A fitted model's guesses for possibly hypothetical materials (not simulated directly)

Calculations on Mo3Hf2Si4 [P2_1/c, monoclinic] with ML-r²SCAN yield a daylight transmittance of a 10 nm film of 27.2 %.
Calculations on InMn2CuS4 [I-42m, tetragonal] with ML-r²SCAN+rVV10 yield a vibrational contribution to the free energy at 50 K of 36.2 meV/atom.